Crystal & Space group & Case & Theory & Workfunction [eV] \\
\hline
PbPd2Ca(331) surface & Fm-3m & - & ML-DFT-r2SCAN & 3.2 \\
GaNi(10-11) surface & P6/mmm & - & ML-DFT-r2SCAN & 4.5 \\
ZrSc5(100) surface & Amm2 & - & ML-DFT-r2SCAN & 3.2 \\
ZnLa2Sb4(110) surface & P-4m2 & - & ML-r2SCAN+rVV10 & 4.1 \\
CuPdCaP2(112) surface & I-4m2 & - & ML-DFT-r2SCAN & 4.2 \\
ZrGeAs(001) surface & P4/nmm & - & ML-DFT-r2SCAN & 5.2 \\
GaSc3(310) surface & Pm-3n & - & ML-DFT-PBEsol & 3.5 \\
Pt3Y(110) surface & Pm-3m & - & ML-DFT-r2SCAN & 4.3 \\
Mn5B6 & Cmmm & (010) surface & ML-DFT-PBEsol & 4.4 \\
Zn3La2(123) surface & Immm & - & ML-DFT-r2SCAN & 3.2 \\
NbTc8Ge6Mo & P2/m & (10-2) surface & ML-DFT-r2SCAN & 4.6 \\
Rh5Pd4Sn2FeIn2(101) surface & Pm & - & ML-DFT-r2SCAN & 4.5 \\
Sn2Mo5As(211) surface & I4/mcm & - & ML-DFT-r2SCAN & 4.3 \\
Be2CoNb(111) surface & Pmm2 & - & ML-DFT-r2SCAN & 4.4 \\
PuZr2 & R-3m & (10-14) surface & ML-r2SCAN+rVV10 & 3.4 \\
InPdLa(20-21) surface & P-62m & - & ML-DFT-r2SCAN & 3.4 \\